Estimates, from a fitted model

# ML-estimated formation enthalpy [eV/atom]; ML-estimated atomic volume Ω [Å³]
Y$_6$PaO$_{12}$, -3.97 14.16
Pu3CrTe7H2O23, -1.82 14.24
NpAl, -0.32 21.6
PuH$_8$O$_8$, -1.29 9.44
K2PuPt2Cl10, -1.51 27.3
Np2S5, -1.55 20.9
Am$_3$NpGa$_4$Ag$_9$, -0.33 20.1
Th$_2$MnPt$_2$O$_{10}$, -2.30 12.64
SrThN$_2$, -1.54 18.19
FeH8UO8, -1.55 9.40
PuTe$_{0.65}$Se$_{1.35}$, -1.55 25.5
Eu4PuSn4O16, -2.85 13.13
V$_{11}$U, -0.02 14.79
La$_4$Th$_3$O$_{12}$, -3.99 15.84
CsAc$_6$BrO$_{12}$, -3.14 18.67
FeUS4, -1.12 20.2
Th$_2$Sb$_3$, -1.01 29.7
SrPuO3, -3.45 15.48
Th$_3$N, -0.87 25.3
ZnH$_8$UO$_8$, -1.55 9.91
Pm-3m CsUO3, -3.16 17.12
Pbam U$_2$WO$_8$, -2.99 14.82
Rb2UCu6W2O16, -1.78 14.08
ThHf$_2$O$_6$, -3.97 12.86
P-1 Th(BrO3)4, -0.56 15.75
O$_{15}$U$_8$, -3.75 13.71
Y$_3$ThCl$_{13}$, -2.61 27.9
UIn$_5$, -0.20 25.2
HoPu$_3$PdRu$_3$, -0.42 20.1
Pu$_2$Se$_3$, -1.92 25.0
U$_2$Bi$_2$Te$_9$, -0.58 32.1
ThNi3, -0.40 15.46